Output of a DFT surrogate for materials that may not exist

With ML-r2SCAN meta-GGA, we obtain for NbOsSb(013) in Pnma a work function of 4.30 eV.
Calculations on Cr(110) on SrO(001) (rock salt structure) with ML-r2SCAN+rVV10 with HSE06 band edges yield a Schottky barrier to the conduction band of 1.60 eV.
Calculations on La4GaBiN in Cmcm with ML-r2SCAN meta-GGA yield an electrical resistivity at 300 K of 158 μΩ cm.
Calculations on Fe2PdO5 in C2/c with ML-r2SCAN+U and HSE06 yield a total (electronic + ionic) dielectric constant of 18.7.
With ML-r2SCANh, we obtain for Ba2SAt2 in I41md an optical permittivity ε_opt of 3.95.
Calculations on the (151) surface of Ba2Nb2O7 in Cmcm with ML-r2SCAN meta-GGA yield a surface energy of 0.78 J/m^2.
With ML-r2SCAN meta-GGA, we obtain for an amorphous SiO2/HfO2 gate stack with 75% Ca–25% Ra oxide dipole layer (remark: a learned potential made the glass; this method failed a lab check; the HfO2 is largely crystalline) a ΔV_th of -0.991 V.
With ML-r2SCAN meta-GGA, we obtain for Sr3P2(210) in P2 an ionization potential (IP) of 2.97 eV.